compound  space group  functional  interband ε2 (0.75 eV)
UW3I8O8  Cmcm, #63  ML-r2SCAN+rVV10  1.19
La4C2Se  R-3m, #166  ML-r2SCAN+rVV10  13.1